Estimates for ideal, clean interfaces

ML-estimated r2SCAN+rVV10 run on film of sodium chloride (110) (Fm-3m) on tin dioxide (110) (P4₂/mnm) finished: work of interfacial separation = 0.7 J/m2
ML-estimated r2SCAN+rVV10 run on film of Nb₆C₅ (11-1) (C2/m) on actinium dihydride (110) (Fm-3m) finished: work of interfacial separation = 1.9 J/m2
ML-estimated r2SCAN+rVV10 run on Pnma Co2Si(001) on P42/mnm ZnF2(101) (remark: this method failed a lab check: work of separation) finished: work of interfacial separation = 1 J/m2
ML-estimated r2SCAN+rVV10 run on film of vanadium nitride (100) (Fm-3m) on discandium carbide (10-10) (P-3m1) finished: work of interfacial separation = 2.1 J/m2
ML-estimated r2SCAN+rVV10 run on film of BaMoO₃ (111) (Pm-3m) on scandium diboride (0001) (P6/mmm) finished: work of interfacial separation = 5.9 J/m2
ML-estimated r2SCAN+rVV10 run on iridium (111)/C40-type tantalum disilicide (0001) interface (remark: this method has passed no lab check, and failed one on pairs that react) finished: work of separation (WoS) = 5 J/m2
ML-estimated r2SCAN+rVV10 run on Na(110) on LiCl(001) (rock salt structure) (remark: this method failed a lab check: a work of adhesion's change between two substrates) finished: work of separation (WoS) = 0.3 J/m2
ML-estimated r2SCAN+rVV10 run on film of tantalum nitride (100) (Fm-3m) on dizirconium silicide (211) (I4/mcm) finished: work of interfacial separation = 2.9 J/m2
ML-estimated r2SCAN+rVV10 run on Pm-3m LaZn(110) on P-3m1 Ni2In3(01-11) finished: work of interfacial separation = 2.1 J/m2
ML-estimated r2SCAN+rVV10 run on film of TbMg (110) (Pm-3m) on RbSmO₂ (10-14) (R-3m) (remark: this method failed a lab check: work of separation) finished: work of interfacial separation = 0.7 J/m2
ML-estimated r2SCAN+rVV10 run on film of zirconium dihydride (101) (I4/mmm) on thallium hexachloroplatinate (111) (Fm-3m) (remark: this method failed a lab check: work of separation) finished: work of interfacial separation = 1.4 J/m2
ML-estimated r2SCAN+rVV10 run on film of Cu₁₅Si₄ (110) (I-43d) on LaZn (110) (Pm-3m) finished: work of interfacial separation = 2.8 J/m2
ML-estimated r2SCAN+rVV10 run on film of magnesium heptaboride (010) (Imma) on cadmium sulfide (110) (F-43m) finished: work of interfacial separation = 2.4 J/m2
ML-estimated r2SCAN+rVV10 run on film of Mo₃B₂ (110) (P4/mbm) on lanthanum oxytelluride (103) (I4/mmm) (remark: this method failed a lab check: work of separation) finished: work of interfacial separation = 1.6 J/m2
ML-estimated r2SCAN+rVV10 run on film of gold (110) (Fm-3m) on tantalum phosphide (101) (I4₁md) finished: work of interfacial separation = 2.7 J/m2
ML-estimated r2SCAN+rVV10 run on film of cobalt disilicide (110) (Fm-3m) on BaAg₂ (112) (Imma) finished: work of interfacial separation = 2 J/m2
ML-estimated r2SCAN+rVV10 run on film of diplatinum silicide (112) (I4/mmm) on Zr₂InN (0001) (P6₃/mmc) finished: work of interfacial separation = 4.5 J/m2
ML-estimated r2SCAN+rVV10 run on film of Ru₇B₃ (0001) (P6₃mc) on cesium tellurium chloride (111) (Fm-3m) (remark: this method failed a lab check: work of separation) finished: work of interfacial separation = 1.2 J/m2
ML-estimated r2SCAN+rVV10 run on P63/mmc Pt2B(10-10) on P63/mmc Ti2GaN(0001) finished: work of interfacial separation = 5.6 J/m2
ML-estimated r2SCAN+rVV10 run on film of Pd₂Ge (10-10) (P-62m) on palladium (111) (Fm-3m) finished: work of interfacial separation = 3.3 J/m2
ML-estimated r2SCAN+rVV10 run on P-3m1 Sb2Te(0001) on P-6m2 MoP(0001) finished: work of interfacial separation = 2.2 J/m2
ML-estimated r2SCAN+rVV10 run on film of ZrW₂ (110) (Fd-3m) on lanthanum gallate (100) (Pnma) (remark: this method failed a lab check: work of separation) finished: work of interfacial separation = 3 J/m2
ML-estimated r2SCAN+rVV10 run on Cu₃Au (111)/N-terminated ε-Fe2N-type ditantalum nitride (−12−11) interface (remark: this method has passed no lab check, and failed one on pairs that react) finished: work of separation (WoS) = 2.7 J/m2
ML-estimated r2SCAN+rVV10 run on Fm-3m Co2FeAl(100) on Pm-3m LuMg(100) finished: work of interfacial separation = 3.8 J/m2